ML estimates (not first-principles results).

Formula  Symmetry  Functional  Electron effective mass [m_e]
KRb2GaO3  C2/m  ML-r²SCAN  0.41
C6H12O2N2  P-1  ML-r2SCAN+rVV10  3.6
CsRbTb2Sb2O7  P-3m1  ML-r²SCAN  0.91
C6H6AgN3O5  P-1  ML-r2SCAN+rVV10  5.5
K4Ce2Zn5Te6I2O36  P-1  ML-r²SCAN  2.76
Ba2Cd2O5  Pbam  ML-r2SCAN+U  0.45
Bi6TeW2O18  R-3c  ML-r²SCAN  1.58
Zr2(AsO4)2(SeO4)  Cc  ML-r²SCAN  2.08